Estimated by a model fitted to DFT

Task: estimate the surrogate r2SCAN+rVV10 result for cubic Pd(100) deposited on hexagonal Zr5Si3(10-11).
Answer: work of separation 4.69 J/m²

Q: What does surrogate r2SCAN+rVV10 give for P63/mcm Hf5Si3(10-11) on P-3m1 SrMg2N2(0001) (remark: this method failed a lab check: work of separation)?
A: The work of separation is 2.11 J/m².

Task: estimate the surrogate r2SCAN+rVV10 result for cubic VH2(111) deposited on tetragonal NbP(103).
Answer: work of separation 2.14 J/m²

Q: What does surrogate r2SCAN+rVV10 give for Fm-3m InTe(111) on P-3m1 ThCu2P2(10-11) (remark: this method failed a lab check: work of separation)?
A: The work of separation is 0.71 J/m².

Q: What does surrogate r2SCAN+rVV10 give for hexagonal MoP(10-11) deposited on tetragonal Cs2HgO2(001) (remark: this method failed a lab check: work of separation)?
A: The work of separation is 0.58 J/m².

Q: What does surrogate r2SCAN+rVV10 give for hexagonal Pd2Si(11-21) deposited on cubic ScS(100)?
A: The work of separation is 1.65 J/m².

Task: estimate the surrogate r2SCAN+rVV10 result for tetragonal SnO2(100) deposited on orthorhombic SrCaSi(001).
Answer: work of separation 2.37 J/m²

Q: What does surrogate r2SCAN+rVV10 give for tetragonal TaO2(110) deposited on hexagonal SrPd5(10-10)?
A: The work of separation is 1.75 J/m².

Q: What does surrogate r2SCAN+rVV10 give for Ccce AuSn4(010) on Pm-3m BaZrO3(100) (remark: this method failed a lab check: work of separation)?
A: The work of separation is 0.63 J/m².

Task: estimate the surrogate r2SCAN+rVV10 result for P-6m2 TaN(10-10) on P6/mmm MgB2(10-11).
Answer: work of separation 2.37 J/m²

Q: What does surrogate r2SCAN+rVV10 give for Fm-3m TiN(100) on Pm-3m LaPd3(111)?
A: The work of separation is 1.69 J/m².

Q: What does surrogate r2SCAN+rVV10 give for hexagonal YGa2(10-11) deposited on hexagonal Hf(10-10)?
A: The work of separation is 2.95 J/m².

Q: What does surrogate r2SCAN+rVV10 give for rhombohedral Bi2GeTe4(0001) deposited on cubic NaF(100)?
A: The work of separation is 0.2 J/m².

Q: What does surrogate r2SCAN+rVV10 give for cubic ThRh3(100) deposited on tetragonal MnO2(100) (remark: this method failed a lab check: work of separation)?
A: The work of separation is 2.83 J/m².

Q: What does surrogate r2SCAN+rVV10 give for tetragonal CuAu(101) deposited on cubic Rh(110)?
A: The work of separation is 3.31 J/m².

Task: estimate the surrogate r2SCAN+rVV10 result for Ca(111) on KCl(001) (rock salt structure) (remark: this method failed a lab check: a work of adhesion's change between two substrates).
Answer: work of separation 0.22 J/m²

Q: What does surrogate r2SCAN+rVV10 give for cubic Au(110) deposited on TiSi2(021) [Cmcm]?
A: The work of separation is 2.59 J/m².

Task: estimate the surrogate r2SCAN+rVV10 result for a Ni(111) coating on NaTaO3(120) (remark: this method failed a lab check: a work of adhesion's change between two substrates).
Answer: work of separation 1.12 J/m²

Task: estimate the surrogate r2SCAN+rVV10 result for hexagonal Tc(10-10) deposited on cubic ScAl3(110).
Answer: work of separation 3.53 J/m²

Q: What does surrogate r2SCAN+rVV10 give for trigonal CaMg2N2(10-11) deposited on orthorhombic BaMgF4(010)?
A: The work of separation is 0.58 J/m².

Q: What does surrogate r2SCAN+rVV10 give for trigonal TiTe2(0001) deposited on cubic Li2Se(111) (remark: this method failed a lab check: work of separation)?
A: The work of separation is 0.28 J/m².

Q: What does surrogate r2SCAN+rVV10 give for W(111) [Im-3m] deposited on rhombohedral Cr2O3(0001) (remark: this method failed a lab check: work of separation)?
A: The work of separation is 3.26 J/m².

Task: estimate the surrogate r2SCAN+rVV10 result for cubic Mo3Ga(100) deposited on cubic Bi2Ru2O7(110).
Answer: work of separation 3.89 J/m²

Task: estimate the surrogate r2SCAN+rVV10 result for hexagonal SrAgP(0001) deposited on trigonal SrZn2As2(0001).
Answer: work of separation 1.16 J/m²